Approximate values from a learned model for known or invented materials (not simulated directly):

At the ML-r²SCAN level, the Mn2Sc3N4(001) surface [C2/m, no. 12] shows a workfunction of 3.6 eV.